# Properties predicted by machine learning for real and hypothetical materials

At the ML model of a learned potential level, amorphous Sb22Ge8S70 shows a density of 3.33 g/cm³. At the ML model of a learned potential level, a-Ge34As14Te45Se7 shows a density of 5.12 g/cm³. At the ML model of a learned potential level, amorphous Ge34Sb13S53 shows a density of 3.62 g/cm³. According to an ML model of a learned potential, amorphous Mg46Al32Si22 oxide has a density of 2.77 g/cm³. According to an ML model of a learned potential, a-Al0.69Si0.27Sc0.04O1.357N0.185 has a density of 2.83 g/cm³. According to an ML model of a learned potential, amorphous 31.2Al2O3·36.1SiO2·25MgO·7.6Sc2O3 has a density of 2.81 g/cm³. At the ML model of a learned potential level, a-Ga8Sb22Te70 shows a density of 5.88 g/cm³. According to an ML model of a learned potential, a-Si7Te73S20 has a density of 5.00 g/cm³. According to an ML model of a learned potential, amorphous As37Se20Te43 has a density of 5.07 g/cm³. According to an ML model of a learned potential, a-Ge30Si28S42 has a density of 2.65 g/cm³. According to an ML model of a learned potential, a-Sb47Se53 has a density of 5.31 g/cm³. According to an ML model of a learned potential, a-Si0.96Hf0.04O1.085N0.61 has a density of 2.83 g/cm³.